Estimated by a model fitted to DFT

Task: estimate the estimated r2SCAN+rVV10 result for orthorhombic ZnSb (100) deposited on tetragonal ThOS (001).
Answer: work of separation per unit area 0.4 J m⁻²

Q: What does estimated r2SCAN+rVV10 give for cubic ZrN (100) deposited on tetragonal Mo5Si3 (100)?
A: The work of separation per unit area is 3 J m⁻².